Machine-learning estimates for real and hypothetical materials (not first-principles results)

ML-r2SCAN run on Ti₃Sr [C2/c] finished: reflectance (633 nm) = 55.3 %